Estimated by a model fitted to DFT

1. niobium(110)–barium oxide (110) (rock salt type) interface: ML-r2SCAN+rVV10 (remark: this method failed a lab check: a work of adhesion's change between two substrates) work of separation W_sep 1.71 J/m²
2. potassium iodide (110) [Fm-3m] covered by molybdenum digermanide (001) [Pnma]: ML-r2SCAN+rVV10 (remark: this method failed a lab check: work of separation) work of separation W_sep 0.45 J/m²
3. Cmcm Pd3S(001) on C2/c Ta2O5(100): ML-r2SCAN+rVV10 (remark: this method failed a lab check: work of separation) work of separation W_sep 1.01 J/m²
4. Co2FeSi(110) [Fm-3m] covered by dinickel germanide (101) [Pnma]: ML-r2SCAN+rVV10 work of separation W_sep 3.67 J/m²
5. TaRu(111) [P4/mmm] covered by tungsten(100) [Im-3m]: ML-r2SCAN+rVV10 work of separation W_sep 5.79 J/m²
6. PZT 50/50 (100) [I4mm] [perovskite (110)] covered by Co2MnGa(100) [Fm-3m]: ML-r2SCAN+rVV10 (remark: this method failed a lab check: work of separation) work of separation W_sep 2.08 J/m²
7. germanium(110) [Fd-3m] covered by scandium monogermanide (010) [Cmcm]: ML-r2SCAN+rVV10 (remark: this method failed a lab check: work of separation) work of separation W_sep 1.86 J/m²
8. LiPd(10-10) [P-6m2] covered by dinickel boride (110) [I4/mcm]: ML-r2SCAN+rVV10 work of separation W_sep 3.27 J/m²
9. NiMnSb(110) [F-43m] covered by niobium digermanide (10-10) [P6222]: ML-r2SCAN+rVV10 work of separation W_sep 2.35 J/m²
10. Pnma NiGe(101) on P-3m1 Nd2O3(0001): ML-r2SCAN+rVV10 (remark: this method failed a lab check: work of separation) work of separation W_sep 1.31 J/m²
11. lithium phosphide (0001) [P63/mmc] covered by Ir4Si5(10-1) [P21/m]: ML-r2SCAN+rVV10 (remark: this method failed a lab check: work of separation) work of separation W_sep 1.45 J/m²
12. P63/mmc Co(10-10) on Fm-3m VN(100): ML-r2SCAN+rVV10 work of separation W_sep 2.93 J/m²
13. Fm-3m Pd(100) on R-3m PdCoO2(0001): ML-r2SCAN+rVV10 work of separation W_sep 3.97 J/m²
14. R-3 CaSnO3(10-14) on Pm-3m SrTiO3(110): ML-r2SCAN+rVV10 work of separation W_sep 1.83 J/m²
15. Pm-3m K3OI(100) on R-3c LaAlO3(01-12): ML-r2SCAN+rVV10 work of separation W_sep 1.71 J/m²
16. Bi2Al4O9(010) [Pbam] covered by Pt5Se4(001) [P21/c]: ML-r2SCAN+rVV10 (remark: this method failed a lab check: work of separation) work of separation W_sep 0.29 J/m²
17. CuAl(001) [C2/m] covered by palladium(111) [Fm-3m]: ML-r2SCAN+rVV10 work of separation W_sep 4.12 J/m²
18. iron diphosphide (101) [Pnnm] covered by hafnium oxide (001) [P42/nmc]: ML-r2SCAN+rVV10 work of separation W_sep 1.21 J/m²
19. zinc rhodium oxide (110) [Fd-3m] covered by copper germanium telluride (010) [Imm2]: ML-r2SCAN+rVV10 (remark: this method failed a lab check: work of separation) work of separation W_sep 1.42 J/m²
20. PtIn2(111) [Fm-3m] covered by arsenic(0001) [R-3m]: ML-r2SCAN+rVV10 work of separation W_sep 0.76 J/m²
21. P63/mmc C(0001) on Pmn21 Te2SO7(010): ML-r2SCAN+rVV10 (remark: this method failed a lab check: work of separation) work of separation W_sep 0.13 J/m²
22. lanthanum oxyfluoride (100) [P4/nmm] covered by molybdenum trioxide (100) [Pnma]: ML-r2SCAN+rVV10 work of separation W_sep 0.47 J/m²
23. barium magnesium tungstate (100) [Fm-3m] covered by YPt3(100) [Pm-3m]: ML-r2SCAN+rVV10 (remark: this method failed a lab check: work of separation) work of separation W_sep 2.61 J/m²
24. silicon(100) [Fd-3m] covered by YIr2(100) [Fd-3m]: ML-r2SCAN+rVV10 (remark: this method failed a lab check: work of separation) work of separation W_sep 4.83 J/m²
25. lead sulfide (111) [Fm-3m] covered by BaMg2Sb2(0001) [P-3m1]: ML-r2SCAN+rVV10 work of separation W_sep 0.57 J/m²
26. Pd2B(101) [Pnnm] covered by Zr5Te4(110) [I4/m]: ML-r2SCAN+rVV10 work of separation W_sep 1.86 J/m²
27. BaPdS2(110) [Cmcm] covered by molybdenum phosphide (10-10) [P-6m2]: ML-r2SCAN+rVV10 (remark: this method failed a lab check: work of separation) work of separation W_sep 0.65 J/m²
28. P4/nmm ZrSiS(001) on P4/mbm KAlF4(001): ML-r2SCAN+rVV10 (remark: this method failed a lab check: work of separation) work of separation W_sep 0.18 J/m²
29. barium germanate (001) [P212121] covered by molybdenum disilicide (110) [I4/mmm]: ML-r2SCAN+rVV10 (remark: this method failed a lab check: work of separation) work of separation W_sep 0.9 J/m²
30. palladium(001)–calcium titanate (001) (orthorhombic perovskite type) interface: ML-r2SCAN+rVV10 (remark: this method failed a lab check: a work of adhesion's change between two substrates) work of separation W_sep 1.19 J/m²
31. Pm-3m SrHg(111) on Fd-3m MgCu2(110): ML-r2SCAN+rVV10 work of separation W_sep 1.89 J/m²
32. zirconium digermanide (021) [Cmcm] covered by FeNi(101) [P4/mmm]: ML-r2SCAN+rVV10 work of separation W_sep 2.82 J/m²